Machine-learning estimates for materials that may not exist.

## Be in Cu at 850 K
ML-r²SCAN results
Gibbs free energy of grain boundary segregation: -0.40 eV

## ZrPdGe (Pnma), Zr and Pd on each other's sites, charge: 0
ML-r²SCAN results
defect formation energy E<sub>form</sub> of a closely spaced antisite pair: 2.72 eV